ML-r2SCAN+rVV10 with HSE06 band edges gives a Cd (0001) coating on Al2SiO5 (101) an electron barrier height of 2.43 eV.
ML-r2SCAN+rVV10 with HSE06 band edges gives a Sb (0001) coating on Mg-terminated KMgF3 (001) an electron barrier height of 5.25 eV.
ML-r2SCAN+rVV10 with HSE06 band edges gives an Al3Sc (111) coating on BeO (11−20) an electron barrier height of 4.63 eV.
ML-r2SCAN+rVV10 with HSE06 band edges gives a Cu (111) coating on CaZrO3 (001) an electron barrier height of 1.91 eV.
ML-r2SCAN+rVV10 with HSE06 band edges predicts that a Cu (111) coating on BaF2 (110) has an electron barrier height of 4.08 eV.
ML-r2SCAN+rVV10 with HSE06 band edges gives Al3Sc(111) on Ti-ended PbTiO3(100) (tetragonal perovskite structure) an electron barrier height of 0.39 eV.
ML-r2SCAN+rVV10 with HSE06 band edges predicts that a TiN (001) coating on BaSO4 (100) has an electron barrier height of 1.92 eV.
ML-r2SCAN+rVV10 with HSE06 band edges gives Sn(100) on YAlO3(001) (orthorhombic perovskite structure) an electron barrier height of 3.44 eV.
ML-r2SCAN+rVV10 with HSE06 band edges gives a RuAl (110) coating on Si2N2O (010) an electron barrier height of 4.14 eV.
ML-r2SCAN+rVV10 with HSE06 band edges predicts that an In (101) coating on Y2SiO5 (001) has an electron barrier height of 2.80 eV.
ML-r2SCAN+rVV10 with HSE06 band edges predicts that a Sn (100) coating on LiYF4 (112) has an electron barrier height of 4.04 eV.
ML-r2SCAN+rVV10 with HSE06 band edges gives a Cu3Au (111) coating on YF3 (001) an electron barrier height of 4.62 eV.
ML-r2SCAN+rVV10 with HSE06 band edges predicts that a Fe (110) coating on CaMoO4 (001) has an electron barrier height of 0.69 eV.
ML-r2SCAN+rVV10 with HSE06 band edges gives CuZn(110) on AlN(10−10) (wurtzite structure) an electron barrier height of 3.08 eV.
ML-r2SCAN+rVV10 with HSE06 band edges gives an Au (111) coating on Y2SiO5 (−111) an electron barrier height of 3.86 eV.
ML-r2SCAN+rVV10 with HSE06 band edges predicts that a Cd (0001) coating on rutile-structured SiO2 (110) has an electron barrier height of 2.51 eV.
ML-r2SCAN+rVV10 with HSE06 band edges predicts that a Re (0001) coating on SnO (001) has an electron barrier height of -0.17 eV.
ML-r2SCAN+rVV10 with HSE06 band edges predicts that a Pt (111) coating on LiAlO2 (100) has an electron barrier height of 3.26 eV.
ML-r2SCAN+rVV10 with HSE06 band edges predicts that Li(110) on ZrO2(100) (polar orthorhombic hafnia structure) has an electron barrier height of 0.81 eV.
ML-r2SCAN+rVV10 with HSE06 band edges predicts that TiAl(101) on CaMoO4(001) (scheelite structure) has an electron barrier height of 0.48 eV.
ML-r2SCAN+rVV10 with HSE06 band edges gives an Os (0001) coating on BaO-terminated BaTiO3 (001) an electron barrier height of 2.51 eV.
ML-r2SCAN+rVV10 with HSE06 band edges gives a Ni (001) coating on LiCl (001) an electron barrier height of 3.56 eV.
ML-r2SCAN+rVV10 with HSE06 band edges predicts that Au(001) on NaF(110) (rock salt structure) has an electron barrier height of 4.48 eV.
ML-r2SCAN+rVV10 with HSE06 band edges gives a Pt (111) coating on KMgF3 (110) an electron barrier height of 4.47 eV.
ML-r2SCAN+rVV10 with HSE06 band edges gives Co(0001) on AlF3(01−12) (rhombohedral trifluoride structure) an electron barrier height of 2.34 eV.
ML-r2SCAN+rVV10 with HSE06 band edges predicts that CuPd(110) on YF3(001) (β-YF3 structure) has an electron barrier height of 4.82 eV.
ML-r2SCAN+rVV10 with HSE06 band edges predicts that a Nb (110) coating on InTaO4 (−111) has an electron barrier height of 1.40 eV.
ML-r2SCAN+rVV10 with HSE06 band edges predicts that Au(001) on V2O5(001) (shcherbinaite structure) has an electron barrier height of 0.55 eV.
ML-r2SCAN+rVV10 with HSE06 band edges predicts that Tl(0001) on LaScO3(100) (orthorhombic perovskite structure) has an electron barrier height of 2.28 eV.
ML-r2SCAN+rVV10 with HSE06 band edges predicts that a Bi (0001) coating on LaPO4 (010) has an electron barrier height of 3.68 eV.
ML-r2SCAN+rVV10 with HSE06 band edges gives La(111) on SrF2(111) (fluorite structure) an electron barrier height of 1.75 eV.
ML-r2SCAN+rVV10 with HSE06 band edges gives a Cr (110) coating on CuAlO2 (01−12) an electron barrier height of 1.71 eV.